Surrogate-model predictions for real and hypothetical materials (not calculations).

Formula & Space group & Functional & Result \\
\hline
Rb$_2$NaPaS$_4$ & P2/m & ML-r²SCAN+rVV10 & predicted smallest same-k valence-to-conduction gap with SOC 1.69 eV \\
Rb2AuVS4 & Fddd & ML-r2SCAN & highest magnetic moment on any atom 0.63 Bohr magnetons \\